Machine-learning estimates for materials that may not exist

Calculations on amorphous Si79Y21 oxynitride with 29% N with an ML model of a learned potential yield a density of 3.16 g/cm³.